A fitted model's guesses for materials that may not exist (not first-principles results)

ordered Na$_{0.2}$Li$_{0.8}$MoO$_{4}$ (P$\bar{1}$, triclinic) was studied in ML-HSE, where its predicted band gap equals 2.34 eV.